Sc dissolved in Cu at 550 K was studied in ML-DFT-r2SCAN, where its ΔG_seg at grain boundaries equals -0.8 eV. The (110) surface of ZrPt3 (space group Pm-3m) was studied in ML-DFT-PBEsol, where its surface energy γ equals 2.4 J/m².